Surrogate-model predictions

{"compound": "LaMg2 (111) [Fd-3m] deposited on Co2AlSi2 (0001) [P-3m1]", "method": "estimated r2SCAN+rVV10", "work per unit area to separate the interface into two free surfaces [J/m^2]": 3}
{"compound": "Pd2B (101) [Pnnm] deposited on Al6Ge5 (10-11) [R-3c]", "method": "estimated r2SCAN+rVV10", "remark": "this method failed a lab check: work of separation", "work per unit area to separate the interface into two free surfaces [J/m^2]": 2.5}